ML-r2SCAN+rVV10 with HSE06 band edges predicts that P-3m1 Sb2Te(0001) on Pnma BaSi2O5(100) (remark: this method failed a lab check) has a ΦBn of 4.65 eV.

ML-r2SCAN+rVV10 with HSE06 band edges gives I4/m Ti5Te4(110) on P63/mmc Na3As(10-11) (remark: this method failed a lab check) a ΦBn of 0.07 eV.